tetragonal Ca4SmYC2O4 (space group P42/nnm, tetragonal) | ML-r2SCAN meta-GGA | incompressibility 110 GPa
Nb8Sn (space group R-3), (10-11) surface | ML-r2SCAN meta-GGA | E_vac − E_F 3.92 eV
monoclinic CaNaAs (space group P21/m, monoclinic), temperature: 300 | ML-r2SCAN meta-GGA | Tr(κ_L)/3 of the isotopically pure material at 300 K (BTE, r2SCAN functional) 2.85 W/mK
SrHfTe3 (space group C2) | ML-r2SCAN meta-GGA | r2SCAN electronic dielectric constant 9.8
amorphous SiO2/HfO2 with an oxide layer of 50% P and 50% Ti | ML-r2SCAN meta-GGA (remark: a learned potential made the glass; this method failed a lab check; the HfO2 is largely crystalline) | threshold voltage shift ΔV_th -0.310 V
cubic Tl3VS4 (thallium vanadium sulfide) (space group I-43m, cubic), (110) surface | ML-r2SCAN meta-GGA | ionization potential 5.65 eV
Ti2InC (space group P63/mmc), (0001) surface | ML-RPBE | *OH adsorption energy ΔE from RPBE -2.56 eV
hexagonal V2ScN (space group P63/mmc, hexagonal) | ML-HSE06 hybrid DFT | predicted band gap 0.00 eV
Ge/Si0.9375Ge0.0625 on GaAs(001) | ML-HSE06 + SOC (remark: this method failed a lab check) | valence-band offset (Ge minus Si0.9375Ge0.0625) 0.57 eV
β-AlIn0.5Ga0.5O3/β-Al0.25In0.5Ga1.25O3 heterojunction grown on β-Ga2O3(010) | an ML model of a dielectric-dependent hybrid + SOC (remark: this method failed a lab check) | conduction-band offset (β-Al0.25In0.5Ga1.25O3 minus β-AlIn0.5Ga0.5O3) -0.34 eV
melt-quenched amorphous Si-Sr-Al-O-N (cation ratio Si:Sr:Al = 62:20:18, N/(N+O) = 0.25) | ML-r2SCAN meta-GGA (remark: a learned potential made the glass) | predicted band gap (tail states included) 3.55 eV
monoclinic NiV2O6 (nickel metavanadate) (space group C2/c, monoclinic) | ML-r2SCAN meta-GGA | elastic shear modulus 32.7 GPa
triclinic BaNiPt2WO9 (space group P-1, triclinic) | ML-HSE06 hybrid DFT | predicted band gap 2.86 eV
monoclinic Fe3Ni6Sn6Sb7O40 (space group P21, monoclinic) | ML-r2SCAN meta-GGA | formation enthalpy -1.61 eV atom⁻¹
monoclinic Li2AlTa2VO10 (space group Cc, monoclinic) | ML-r2SCAN meta-GGA (remark: without LO-TO splitting) | highest-frequency Γ mode without LO–TO splitting 990 1/cm
orthorhombic Sc2Mn5B4 (space group Fmmm, orthorhombic), (B_Sc + Sc_B) defect complex, charge: 0 | ML-r2SCAN meta-GGA | site-exchange energy for two neighboring atoms 4.84 eV
monoclinic BiSbO4 (bismuth antimonate) (space group C2/c, monoclinic), interstitial Se atom, under the most favorable growth conditions for the defect | ML-r²SCAN with HSE06 band edges (remark: further charges may be stable) | formation energy (E_F = E_g/2) 3.54 eV
melt-quenched amorphous Al-Ge-O-N (cation ratio Al:Ge = 59:41, N/(N+O) = 0.39) | ML-r2SCAN meta-GGA (remark: a learned potential made the glass) | energy of formation per atom -2.00 eV atom⁻¹
potassium tantalate (110)–thallium (0001) interface | ML-r²SCAN+rVV10 (remark: this method failed a lab check) | work of separation W_sep 0.42 J m⁻²
melt-quenched amorphous Si0.59Mg0.23Al0.18Ox | ML-r2SCAN meta-GGA (remark: a learned potential made the glass) | predicted band gap (tail states included) 4.42 eV
monoclinic Ba3EuB2N2 (space group Cm, monoclinic) | ML-r²SCAN+rVV10 | elastic shear modulus 10.7 GPa
melt-quenched amorphous Ge–Se–S (44 at.% Ge, 48 at.% Se and 8 at.% S) | ML-r²SCAN with HSE06's shift (remark: a learned potential made the glass; this method failed a lab check) | predicted Tauc band gap 1.13 eV
trigonal Ba3NdTa2O9 (space group P-3m1, trigonal) | ML-HSE06 hybrid DFT (remark: 4f levels left out) | predicted band gap 0.00 eV
melt-quenched amorphous Ca0.35Mg0.35Si0.3Ox | ML-r²SCAN+rVV10 (remark: a learned potential made the glass) | modulus of elasticity 87 GPa